Estimates, from a fitted model

ML-estimated Debye θ [K]
Rb3AuGa4: 170
CaPr₂As₂ (I4/mmm, no. 139): 260
TbInGe (P6̄2m, no. 189): 240
LiMn₃Bi₃Sb₂: 160
Na₃Zn₂SbO₆: 480
FeSBr7: 120
YCoO2: 400
V2Se3: 290
In₅Co₆Si: 330
La₂N₃: 330
V0.09Ti0.91: 340
Nb0.21Ni0.79: 390
Nd0.25Pr0.75PPd: 280
Ca₀.₂La₀.₈Ag₀.₉₇Sb₂: 240
HoOs₆Si₆: 400
La₂PtSi: 200
NaI₀.₉₄Br₀.₀₆: 170
Ca₂In₉Pt₃ (Cmcm, no. 63): 210
YFeCu₄: 320
Ba3CuPd3F20: 260
NbH₅: 400
Pr₀.₉₈Sb₀.₁₆₂In₀.₆₄₈Te₁.₂₁: 190
TbMo₆Ge₆: 470
TiGeIr₂: 260